| compound | theory | remark | result |
|---|---|---|---|
| Hg0.125Zn0.8125Mg0.0625Se/In0.25Al0.75As0.875Sb0.125 heterojunction on GaAs(001) | ML-HSE06 + spin-orbit coupling | this method failed a lab check | band offset VBM(Hg0.125Zn0.8125Mg0.0625Se) − VBM(In0.25Al0.75As0.875Sb0.125) -0.8 eV |
| AlPSb (Sb content 75%)/GaAsSb (Sb content 87.5%) heterojunction on InP0.4375Sb0.5625(001) | ML-HSE06 + spin-orbit coupling | this method failed a lab check | band offset VBM(AlP0.25Sb0.75) − VBM(GaAs0.125Sb0.875) -0.5 eV |
| Ge/Si0.21875Ge0.6875Sn0.09375 heterojunction on Si0.5625Ge0.4375(001) | ML-HSE06 + spin-orbit coupling | this method failed a lab check | band offset VBM(Ge) − VBM(Si0.21875Ge0.6875Sn0.09375) 0.0 eV |
| Zn0.1875Mg0.8125S/MgS0.625Se0.125Te0.25 on ZnSe(001) | ML-HSE06 + spin-orbit coupling | this method failed a lab check | band offset VBM(Zn0.1875Mg0.8125S) − VBM(MgS0.625Se0.125Te0.25) -1.3 eV |
| Cd0.625Mg0.375S/AlSb on GaAs(001) | ML-HSE06 + spin-orbit coupling | this method failed a lab check | band offset VBM(Cd0.625Mg0.375S) − VBM(AlSb) -2.4 eV |
| SiGe (Ge content 84.375%)/Ge heterojunction on GaAs(001) | ML-HSE06 + spin-orbit coupling | this method failed a lab check | band offset VBM(Si0.15625Ge0.84375) − VBM(Ge) -0.1 eV |
| In0.375Al0.625As0.375Sb0.625/AlAsP (P content 25%) heterojunction on InAs(001) | ML-HSE06 + spin-orbit coupling | this method failed a lab check | band offset VBM(In0.375Al0.625As0.375Sb0.625) − VBM(AlAs0.75P0.25) 0.5 eV |
| Hg0.0625Zn0.9375Se0.5Te0.5/AlSb heterojunction on InP(001) | ML-HSE06 + spin-orbit coupling | this method failed a lab check | band offset VBM(Hg0.0625Zn0.9375Se0.5Te0.5) − VBM(AlSb) -0.8 eV |